These calculated values have been blurred a little, so none is exact.

For the (Sr(Zr)–Ti(Zr)) defect complex in monoclinic zirconium dioxide (P21/c, no. 14) (remark: the host may rearrange around Sr_Zr–Ti_Zr(0)), the metastable transition level ε(0/-1) measured from the VBM at the approximate HSE level of theory is 1.10 eV.
Approximate r2SCAN with HSE06 band edges puts the hole barrier height for a film of Mo3Si on Si(110), with Sb segregated at the interface (remark: this method failed its lab check) at 1.0 eV.
For 1L-CaFI/1L-CdCl2 (remark: this method failed a lab check: barrier for holes), the valence band lineup (CdCl2 measured from CaFI) expected from approximate r2SCAN+rVV10 with HSE06 band edges is -1.93 eV.
Modelling diffusion of interstitial phosphorus in ordered ferroelectric HZO (1- charge state) with approximate r²SCAN, one finds that the upper-bound migration barrier for 3D percolation is about 1.95 eV.
If approximate r²SCAN is used for the (F(O)–Vac(O)) defect complex in alpha-quartz germania (remark: F_O–v_O(+3) may not be converged), the resulting metastable transition level ε(+3/+2) measured from the VBM is 1.64 eV.
The short answer is that the approximate PBE0 transition level ε(+1/-1) measured from the VBM for Al on Y's site next to interstitial H in cubic Y2O3 (Ia-3) is 3.88 eV.
In the approximate HSE06 + SOC description of Ga0.5Al0.5P/Ga0.0625Al0.9375As on a (001) GaAs0.1875P0.8125 substrate, the valence band lineup (Al0.5Ga0.5P measured from Al0.9375Ga0.0625As) is -0.46 eV.
Note on a BP(110) [F-43m]/LaRhO3(100) [Pnma] junction: valence band lineup (BP measured from LaRhO3) with approximate r2SCAN+rVV10 with HSE06 band edges is about 1.16 eV.
Modelling amorphous GaN0.14O1.29 on 4H-SiC (remark: a learned potential made the glass; this method failed a lab check: barrier for electrons) with approximate r2SCAN with hybrid band edges, one finds that the conduction band offset (Ga1O1.29N0.14 relative to 4H-SiC) is -0.70 eV.
With exchange and correlation described by approximate r²SCAN, the energy of the highest saddle point for an impurity jump for N migration by the vacancy mechanism in Al2O3 (R-3c, corundum, on O's site, paired with a vacancy of O, charge +1) is 1.97 eV.
The approximate r²SCAN number for the lowest energy found at a separation of 4.56 Å relative to the nearest-neighbor pair (charge state -3) of the (Ca(Zr)–Ga(Zr)) defect complex in m-zirconium dioxide is about 0.1 eV.
Approximate r2SCAN+rVV10 with HSE06 band edges predicts the electron barrier height for Ir(111) on MgF2(101) (rutile structure) to be about 3.68 eV.
Within approximate HSE06 + SOC, the conduction band lineup (In0.375Ga0.625As measured from Al0.25Ga0.75As0.5625Sb0.4375) for Al0.25Ga0.75As0.5625Sb0.4375/In0.375Ga0.625As on InP(001) comes to about -0.82 eV.
